Formula  Symmetry  System  Functional  Remark  (1+/0) charge transition level above the VBM [eV]
CsScCdGaTe4  P-1  Te vacancy  ML-r²SCAN+rVV10 with HSE06 band edges  further charges may be stable  0.54
wurtz-stannite Cu2HgSiSe4  -  vanadium replacing Si  ML-hybrid DFT (HSE06)  further charges may be stable  0.01
Ag2ZnSiS4  Pmn21, orthorhombic  Zn-on-Ag antisite (Zn_{Ag})  ML-hybrid DFT (HSE06)  further charges may be stable  2.48
MgO  P63mc  interstitial O  ML-DD-RSH-CAM  further charges may be stable  2.04